To the reader: each result here is what a machine-learned model estimates the named functional would give, not a calculation or measurement. Some random noise has been added.

The predicted segregation energy (energy change on moving the dopant from inside the semiconductor to its most stable interface site) for interstitial Cr at the interface of Si(100) with an overlayer of a-TaYO<sub>4</sub> (remark: an idealized interface; a learned potential made the glass), using surrogate r2SCAN meta-GGA, is about 0.4 eV.
For reference, the surrogate r2SCAN meta-GGA interfacial segregation energy (energy at the preferred interface site, taking the semiconductor interior as zero) for an interstitial Cu atom at the boundary between Ge(100) and a film of a-Ho<sub>0.7</sub>Si<sub>0.3</sub>O<sub>1.41</sub>N<sub>0.16</sub> (remark: an idealized interface; a learned potential made the glass) is -1.6 eV.
With surrogate r2SCAN meta-GGA, the solute segregation energy (energy with the dopant at its preferred interface site less that with it in the semiconductor) for interstitial Mn placed at the a-Ti<sub>0.6</sub>Zn<sub>0.4</sub>O<sub>1.6</sub>-on-SiGe(100) interface (remark: an idealized interface; a learned potential made the glass) is -0.8 eV.
Modelling the Ge_Si substitutional defect at the interface of a-HfSiO<sub>4</sub> on Si(100) (remark: an idealized interface; a learned potential made the glass) with surrogate r2SCAN meta-GGA, one finds that the segregation energy (negative when the best interface site is more stable than a site inside the semiconductor) is about -0.22 eV.
Turning to B substituting for Ge at the plane of contact between TaGe<sub>2</sub> and Ge(111) (remark: an idealized interface), the surrogate r2SCAN meta-GGA interface segregation energy (referenced to the dopant inside the semiconductor, negative if the best interface site attracts it) amounts to 0.2 eV.
Next is one Si atom in place of a host Ge atom at the interface of Ge(111) with an overlayer of Zr<sub>5</sub>Ge<sub>3</sub> (remark: an idealized interface), where surrogate r2SCAN meta-GGA puts the segregation energy per dopant atom at 0.10 eV.
The surrogate r2SCAN meta-GGA number for the interfacial dopant segregation energy of the ZrSi (FeB type)/Ge(100) interface with S occupying one Ge site (remark: an idealized interface) is -3.17 eV.
The surrogate r2SCAN meta-GGA bulk-to-interface transfer energy (dopant energy at the best interface site minus that in the semiconductor) for an interface between TaSi<sub>2</sub> (CrSi2 type) and Ge(110) containing interstitial H (remark: an idealized interface) is about -1.4 eV.
What does surrogate r2SCAN meta-GGA give for the energy of segregation (dopant at the optimal interface site minus dopant in the semiconductor) of N occupying one Si site at the SiGe(100) face beneath a layer of NiSb (remark: an idealized interface)? -1.4 eV.
